{"formula": "LaSnSbSe", "sg": "R3m", "xc": "ML-r²SCAN+rVV10", "remark": "without LO-TO splitting", "highest phonon wavenumber at q = 0 (without LO–TO splitting) [cm^-1]": 156}
{"formula": "ZnSrSe2", "sg": "I-42d, No. 122", "xc": "ML-DFT-r2SCAN", "remark": "without LO-TO splitting", "highest phonon wavenumber at q = 0 (without LO–TO splitting) [cm^-1]": 221}
{"formula": "NaYMgWN4", "sg": "P21/c", "xc": "ML-DFT-r2SCAN", "remark": "without LO-TO splitting", "highest phonon wavenumber at q = 0 (without LO–TO splitting) [cm^-1]": 933}
{"formula": "CaPdTe2O6", "sg": "C2/c, No. 15", "xc": "ML-DFT-r2SCAN", "remark": "without LO-TO splitting", "highest phonon wavenumber at q = 0 (without LO–TO splitting) [cm^-1]": 764}
{"formula": "Zr3La4O12", "sg": "R-3m, No. 166", "xc": "ML-DFT-r2SCAN", "remark": "without LO-TO splitting", "highest phonon wavenumber at q = 0 (without LO–TO splitting) [cm^-1]": 703}
{"formula": "Al2CdTe4", "sg": "I-42m, No. 121", "xc": "ML-DFT-r2SCAN", "remark": "without LO-TO splitting", "highest phonon wavenumber at q = 0 (without LO–TO splitting) [cm^-1]": 340}
{"formula": "ZnSnAsP", "sg": "I212121", "xc": "ML-DFT-r2SCAN", "remark": "without LO-TO splitting", "highest phonon wavenumber at q = 0 (without LO–TO splitting) [cm^-1]": 325}
{"formula": "IrLaS3", "sg": "Pnma, No. 62", "xc": "ML-DFT-r2SCAN", "remark": "without LO-TO splitting", "highest phonon wavenumber at q = 0 (without LO–TO splitting) [cm^-1]": 377}
{"formula": "Lu3Gd5O12", "sg": "C2, No. 5", "xc": "ML-DFT-r2SCAN", "remark": "without LO-TO splitting", "highest phonon wavenumber at q = 0 (without LO–TO splitting) [cm^-1]": 575}
{"formula": "Ca6TiAl16IrO32", "sg": "Cmmm", "xc": "ML-DFT-r2SCAN", "remark": "without LO-TO splitting", "highest phonon wavenumber at q = 0 (without LO–TO splitting) [cm^-1]": 921}
{"formula": "BaC6", "sg": "R-3m, No. 166", "xc": "ML-DFT-r2SCAN", "remark": "without LO-TO splitting", "highest phonon wavenumber at q = 0 (without LO–TO splitting) [cm^-1]": 1450}
{"formula": "PtLa8N4", "sg": "F-43m, No. 216", "xc": "ML-DFT-r2SCAN", "remark": "without LO-TO splitting", "highest phonon wavenumber at q = 0 (without LO–TO splitting) [cm^-1]": 394}
{"formula": "AgBiSe2", "sg": "Fd-3m", "xc": "ML-HSE06+D3", "remark": "without LO-TO splitting", "highest phonon wavenumber at q = 0 (without LO–TO splitting) [cm^-1]": 155}
{"formula": "ZrTe5", "sg": "Cmcm", "xc": "ML-DFT-r2SCAN", "remark": "without LO-TO splitting", "highest phonon wavenumber at q = 0 (without LO–TO splitting) [cm^-1]": 234}
{"formula": "Bi6Al2Ca5", "sg": "Pbam, No. 55", "xc": "ML-r²SCAN+rVV10", "remark": "without LO-TO splitting", "highest phonon wavenumber at q = 0 (without LO–TO splitting) [cm^-1]": 296}
{"formula": "LiAlTe2", "sg": "I-42d", "xc": "ML-r²SCAN+rVV10", "remark": "without LO-TO splitting", "highest phonon wavenumber at q = 0 (without LO–TO splitting) [cm^-1]": 361}
{"formula": "Zn2Ba2Sb3", "sg": "C2/m, No. 12", "xc": "ML-r²SCAN+rVV10", "remark": "without LO-TO splitting", "highest phonon wavenumber at q = 0 (without LO–TO splitting) [cm^-1]": 196}
{"formula": "CrK6SiO8", "sg": "I4_1/amd, No. 141", "xc": "ML-DFT-r2SCAN", "remark": "without LO-TO splitting", "highest phonon wavenumber at q = 0 (without LO–TO splitting) [cm^-1]": 984}
{"formula": "PrMg2PN4", "sg": "P4_2/mmc, No. 131", "xc": "ML-DFT-r2SCAN", "remark": "without LO-TO splitting", "highest phonon wavenumber at q = 0 (without LO–TO splitting) [cm^-1]": 975}
{"formula": "Zn2As2OTe3", "sg": "P-4m2", "xc": "ML-DFT-r2SCAN", "remark": "without LO-TO splitting", "highest phonon wavenumber at q = 0 (without LO–TO splitting) [cm^-1]": 469}
{"formula": "CdCuAgSiTe4", "sg": "I-4, No. 82", "xc": "ML-r²SCAN+rVV10", "remark": "without LO-TO splitting", "highest phonon wavenumber at q = 0 (without LO–TO splitting) [cm^-1]": 344}
{"formula": "InGeSiAs", "sg": "Pmn2_1, No. 31", "xc": "ML-r²SCAN+rVV10", "remark": "without LO-TO splitting", "highest phonon wavenumber at q = 0 (without LO–TO splitting) [cm^-1]": 399}
{"formula": "SnCaF6", "sg": "P312, No. 149", "xc": "ML-HSEsol", "remark": "without LO-TO splitting", "highest phonon wavenumber at q = 0 (without LO–TO splitting) [cm^-1]": 611}
{"formula": "NiNdSb", "sg": "F-43m, No. 216", "xc": "ML-DFT-r2SCAN", "remark": "without LO-TO splitting", "highest phonon wavenumber at q = 0 (without LO–TO splitting) [cm^-1]": 163}